Predictions of a model fitted to DFT for possibly hypothetical materials:

We ran ML-r²SCAN on a (110) slab of KSrNbVO₆ [I4₁22, tetragonal] and found that its work function is 3.12 eV.
When the Pd (111)/ML Sb₂Te₃ contact is calculated with ML-r2SCAN+rVV10 with HSE06 band edges (remark: this method failed a lab check), the electron barrier is 0.02 eV.
When ScAs on H-terminated diamond(001) is calculated with ML-r²SCAN, the interface energy is 1.66 J/m².
When a neutral O vacancy in PbZr7O16 [P1] (O-rich) is calculated with ML-r²SCAN, the defect formation energy is 2.15 eV.
When Nb₂AlGaO₈ [P2/c, monoclinic] is calculated with ML-r²SCAN, the bulk modulus is 217 GPa.
We ran ML-HSE06 + SOC on In₀.₁₈₇₅Ga₀.₈₁₂₅P/In₀.₁₂₅Al₀.₆₈₇₅Ga₀.₁₈₇₅As grown on Ge(110) (remark: this method failed a lab check) and found that its electron barrier from the first layer into the second is -0.01 eV.
When a (111̄) slab of Ti₁₁O₁₈ [P1, triclinic] is calculated with ML-r2SCAN+U, the ionization potential is 4.04 eV.
We ran ML-HSE06 on Tl3I2F [C2/c] and found that its estimated band gap is 2.78 eV.
When the (010) surface of Ca2V2O7 [C2/m] (from the bulk band edges) is calculated with ML-HSE06, the ionization potential is 6.84 eV.
We ran ML-r2SCAN+rVV10 on monolayer HfS2 on Os(10-10) and found that its unrelaxed work of separation is 1.88 J/m².
We ran ML-r2SCAN+rVV10 with HSE06 band edges on the Ru (0001)/KBr (110) (rock salt structure) interface and found that its electron barrier is 2.08 eV.
We ran ML-r²SCAN on a (101̄) slab of Sm₂MgHfO₆ [P2₁/c, monoclinic] and found that its surface energy is 1.51 J/m².